A (010)-oriented surface of Gd1 K3 P2 S8 (C2/c, #15) was studied in ML-r2SCAN+rVV10, where its estimated forbidden gap width at the crystal surface equals 2.47 eV. The (10-10) surface of RaGeF6 (R-3m) was studied in ML-r2SCAN meta-GGA, where its estimated forbidden gap width at the crystal surface equals 6.64 eV. A (010)-oriented surface of Au1 Pa1 Rb1 S3 (Cmcm, #63) was studied in ML-r2SCAN+rVV10, where its estimated forbidden gap width at the crystal surface equals 0.48 eV. A (121)-oriented surface of B1 S3 Sb1 (Pnma, #62) was studied in ML-r2SCAN+rVV10, where its estimated forbidden gap width at the crystal surface equals 1.71 eV. Within ML-r2SCAN meta-GGA, a (010)-oriented surface of Mg1 O4 Si1 Sr1 (P2_1/m, #11) is found to have an estimated forbidden gap width at the crystal surface of 4.37 eV. A (10-10)-oriented surface of S2 Se4 W3 (P-6m2, #187) was studied in ML-r2SCAN+rVV10, where its estimated forbidden gap width at the crystal surface equals 0.08 eV. Within ML-r2SCAN meta-GGA, a (111)-oriented surface of Mg2 O4 Zr1 (Pbam, #55) is found to have an estimated forbidden gap width at the crystal surface of 4.05 eV. A (001)-oriented surface of B1 Cs2 N5 U1 (Cmcm, #63) was studied in ML-r2SCAN+U, where its estimated forbidden gap width at the crystal surface equals 0.73 eV. A (110)-oriented surface of O4 Ti1 W1 (I4_1md, #109) was studied in ML-r2SCAN+U, where its estimated forbidden gap width at the crystal surface equals 0.78 eV. The (0001) surface of Bi6SiTe10 (R-3m) was studied in ML-r2SCAN+rVV10, where its estimated forbidden gap width at the crystal surface equals 0.68 eV. A (010)-oriented surface of Fe3 Se4 Ta1 (Pmn2_1, #31) was studied in ML-r2SCAN meta-GGA, where its estimated forbidden gap width at the crystal surface equals 0.39 eV. The (130) surface of CaMn2F10 (C2) was studied in ML-r2SCAN+U, where its estimated forbidden gap width at the crystal surface equals 2.04 eV. Within ML-r2SCAN+rVV10, a (10-1)-oriented surface of C8H8Cu2N8 (P2_1/c, #14) is found to have an estimated forbidden gap width at the crystal surface of 2.44 eV. Within ML-r2SCAN+rVV10, the (11-1) surface of RhPS4 (C2/m) is found to have an estimated forbidden gap width at the crystal surface of 0.83 eV. A (-111)-oriented surface of Bi2 Si2 Te7 (P-1, #2) was studied in ML-r2SCAN meta-GGA, where its estimated forbidden gap width at the crystal surface equals 0.87 eV. A (201)-oriented surface of Al1 As2 Ga1 O12 Zr2 (Pnma, #62) was studied in ML-r2SCAN meta-GGA, where its estimated forbidden gap width at the crystal surface equals 3.01 eV. Within ML-r2SCAN+U, a (112)-oriented surface of Be1 Cr2 O8 Te1 (Cmmm, #65) is found to have an estimated forbidden gap width at the crystal surface of 0.49 eV. A (010)-oriented surface of Cd1 Mg1 Se2 (Cm, #8) was studied in ML-r2SCAN+rVV10, where its estimated forbidden gap width at the crystal surface equals 2.03 eV. Within ML-r2SCAN+U, the (100) surface of CrMoO4 (Cmmm) is found to have an estimated forbidden gap width at the crystal surface of 0.50 eV. A (101)-oriented surface of Be2 P2 Ra1 (I4/mmm, #139) was studied in ML-r2SCAN+rVV10, where its estimated forbidden gap width at the crystal surface equals 0.82 eV. Within ML-r2SCAN+U, a (11-22)-oriented surface of Cr4 Fe2 Ga2 O15 Te1 (P-3c1, #165) is found to have an estimated forbidden gap width at the crystal surface of 0.61 eV. Within ML-r2SCAN meta-GGA, a (111)-oriented surface of Ca2 Nb2 O7 (C2/m, #12) is found to have an estimated forbidden gap width at the crystal surface of 4.42 eV. Within ML-r2SCAN meta-GGA, the (010) surface of BaMg2O3 (Immm) is found to have an estimated forbidden gap width at the crystal surface of 3.10 eV. Within ML-r2SCAN meta-GGA, a (100)-oriented surface of Os1 S1 Sb1 (P2_1/c, #14) is found to have an estimated forbidden gap width at the crystal surface of 0.03 eV.